Estimates for ideal, clean interfaces

According to estimated r2SCAN+rVV10, a hexagonal Cd(0001)/CdI2-type PdTe2(0001) junction has a W_sep of 0.79 J/m^2.
According to estimated r2SCAN+rVV10, a rhombohedral ZnSnF6(01-12)/monoclinic ScAl3N4(010) [wurtzite (11-20)] junction has a W_sep of 2.09 J/m^2.
According to estimated r2SCAN+rVV10, I41/amd MoB(001) on Pmn21 AgCu2PS4(010) (remark: this method failed a lab check: work of separation) has a W_sep of 1.5 J/m^2.
At the estimated r2SCAN+rVV10 level, a trigonal Ta2C(0001)/body-centered cubic Ta(111) junction shows a W_sep of 4.6 J/m^2.